# ML estimates for real and hypothetical materials

ML-r2SCAN run on La8In7CuAu3 (No. 63) (remark: without LO-TO splitting) finished: highest Γ-point phonon frequency = 160 cm-1
ML-r2SCAN run on Ac3Be2P4N9 (P21/c) (remark: without LO-TO splitting) finished: highest Γ-point phonon frequency = 1107 cm-1
ML-r²SCAN+rVV10 run on Ag2HgSnTe2S2 (C2) (remark: without LO-TO splitting) finished: highest Γ-point phonon frequency = 322 cm-1
ML-r²SCAN+rVV10 run on Ba6Ag3Bi9Se4S17 (No. 89) (remark: without LO-TO splitting) finished: highest Γ-point phonon frequency = 306 cm-1
ML-r2SCAN run on Ba3Ra3LaHf4ScO18 (P4mm) (remark: without LO-TO splitting) finished: highest Γ-point phonon frequency = 765 cm-1
ML-r2SCAN run on Ba3Sr3Ta2O11 (No. 1) (remark: without LO-TO splitting) finished: highest Γ-point phonon frequency = 775 cm-1
ML-r2SCAN run on Ca2MgGa2 (P4/mbm) (remark: without LO-TO splitting) finished: highest Γ-point phonon frequency = 239 cm-1
ML-r²SCAN+rVV10 run on Ca6Ge5Pb4Se9S6 (No. 2) (remark: without LO-TO splitting) finished: highest Γ-point phonon frequency = 330 cm-1
ML-r2SCAN run on Yb2Y3Os3Pd2O19 (C2/m) (remark: without LO-TO splitting) finished: highest Γ-point phonon frequency = 776 cm-1
ML-r²SCAN+U run on BaLaBiIrO6 (No. 1) (remark: without LO-TO splitting) finished: highest Γ-point phonon frequency = 656 cm-1
ML-r²SCAN+rVV10 run on RbLuSe2 (No. 166) (remark: without LO-TO splitting) finished: highest Γ-point phonon frequency = 185 cm-1
ML-r2SCAN run on AgZn2GaTe4 (I-42m) (remark: without LO-TO splitting) finished: highest Γ-point phonon frequency = 204 cm-1
ML-r²SCAN+U run on Tl2CoMnO6 (No. 14) (remark: without LO-TO splitting) finished: highest Γ-point phonon frequency = 608 cm-1
ML-r2SCAN run on Li2CePuSe4 (No. 10) (remark: without LO-TO splitting) finished: highest Γ-point phonon frequency = 255 cm-1
ML-r²SCANh run on La3SiP4F (No. 62) (remark: without LO-TO splitting) finished: highest Γ-point phonon frequency = 503 cm-1
ML-r²SCAN+rVV10 run on Sr2CuO2At2 (No. 139) (remark: without LO-TO splitting) finished: highest Γ-point phonon frequency = 436 cm-1
ML-r2SCAN run on Li5GaSe4 (No. 11) (remark: without LO-TO splitting) finished: highest Γ-point phonon frequency = 389 cm-1
ML-HSE06 run on Zr7TiSb8O24N8 (No. 1) (remark: without LO-TO splitting) finished: highest Γ-point phonon frequency = 898 cm-1
ML-r2SCAN run on BaCa2RhO4F (No. 140) (remark: without LO-TO splitting) finished: highest Γ-point phonon frequency = 680 cm-1
ML-r²SCAN+rVV10 run on NiSnSe (No. 198) (remark: without LO-TO splitting) finished: highest Γ-point phonon frequency = 239 cm-1
ML-HSE06 run on Hf3MnO8 (No. 3) (remark: without LO-TO splitting) finished: highest Γ-point phonon frequency = 790 cm-1
ML-r²SCANh run on C10H10N2O (No. 2) (remark: without LO-TO splitting) finished: highest Γ-point phonon frequency = 3261 cm-1
ML-r²SCAN+rVV10 run on RaLuAgS3 (C2/m) (remark: without LO-TO splitting) finished: highest Γ-point phonon frequency = 299 cm-1
ML-PBEsol+U run on TeMo2S8 (No. 2) (remark: without LO-TO splitting) finished: highest Γ-point phonon frequency = 497 cm-1
ML-r2SCAN run on Y2FeBiO6 (No. 14) (remark: without LO-TO splitting) finished: highest Γ-point phonon frequency = 603 cm-1
ML-r²SCANh run on Na2Sb4O11 (No. 12) (remark: without LO-TO splitting) finished: highest Γ-point phonon frequency = 873 cm-1
ML-r2SCAN run on Ca2MgO3 (P-3m1) (remark: without LO-TO splitting) finished: highest Γ-point phonon frequency = 560 cm-1
ML-r²SCAN+rVV10 run on Rb2PbI6 (No. 225) (remark: without LO-TO splitting) finished: highest Γ-point phonon frequency = 144 cm-1
ML-r²SCAN+rVV10 run on KBa8Cu8P8 (No. 160) (remark: without LO-TO splitting) finished: highest Γ-point phonon frequency = 313 cm-1
ML-r2SCAN run on Na6PbF12 (No. 148) (remark: without LO-TO splitting) finished: highest Γ-point phonon frequency = 514 cm-1
ML-r2SCAN run on Y2MoSiO8 (No. 82) (remark: without LO-TO splitting) finished: highest Γ-point phonon frequency = 934 cm-1
ML-r2SCAN run on Ag2MgSiS4 (I-4) (remark: without LO-TO splitting) finished: highest Γ-point phonon frequency = 484 cm-1